Machine-learning estimates.

ML-DFT-r2SCAN run on La1 Sb1 Sc1(1 0 0) surface (P4/nmm, #129) finished: mean in-plane tensile surface stress = 0.86 N/m
ML-DFT-r2SCAN run on ErZr8Zn6Rh3 (P31m), (10-10) surface finished: mean in-plane tensile surface stress = 1.43 N/m
ML-DFT-r2SCAN run on Fr7ClF12 (Fm-3m), (110) surface finished: mean in-plane tensile surface stress = 0.03 N/m
ML-DFT-r2SCAN run on silica (SiO2) (R32, #155), (10-17)-oriented surface finished: mean in-plane tensile surface stress = 0.89 N/m
ML-DFT-r2SCAN run on Gd2Si2O7 (P21/m), (001) surface finished: mean in-plane tensile surface stress = 1.01 N/m
ML-r2SCAN+rVV10 run on Br6 Cl6 Fr2 K2 Mn1 Pd1(0 1 -1) surface (P-1, #2) finished: mean in-plane tensile surface stress = 0.12 N/m
ML-DFT-r2SCAN run on In16 Rh7 Sn1(1 0 1) surface (I4/mmm, #139) finished: mean in-plane tensile surface stress = 0.99 N/m
ML-DFT-r2SCAN run on Cd1 In1 S7 Sm3(11-20) surface (P63, #173) finished: mean in-plane tensile surface stress = 0.29 N/m
ML-r2SCAN+rVV10 run on yttrium antimonide (YSb) (Fm-3m, #225), (1 1 1)-oriented surface finished: mean in-plane tensile surface stress = -0.70 N/m
ML-DFT-r2SCAN run on Gd1 Y2(1 0 0) surface (Fd-3m, #227) finished: mean in-plane tensile surface stress = 0.64 N/m
ML-r2SCAN+rVV10 run on Eu1 Hg7 P16(20-21) surface (P-6m2, #187) finished: mean in-plane tensile surface stress = 0.19 N/m
ML-DFT-r2SCAN run on Fe5Co (P-3m1), (10-10) surface finished: mean in-plane tensile surface stress = 2.03 N/m